Estimates for ideal, clean interfaces

ErAs (100) [Fm-3m] on top of GaP (100) [F-43m]
functional: surrogate r2SCAN+rVV10
remark: this method failed a lab check: work of separation
ideal work of separation (W_sep): 0.98 J/m²